Values estimated by a neural network for real and hypothetical materials.

Calculations on the a-HfO2–Tl3Ta interface with ML-r²SCAN (remark: a learned potential made the glass; this method failed a lab check) yield an effective work function of 3.87 eV.